Machine-learning estimates, not calculations

[ML-predicted r2SCAN+rVV10] monoclinic Pt3Si(11-1) on an orthorhombic YGe3(010) substrate: interface separation energy = 3.24 J/m^2
[ML-predicted r2SCAN+rVV10] cubic Cs2GeF6(111) on a rhombohedral GeSb2Te4(0001) substrate: interface separation energy = 0.17 J/m^2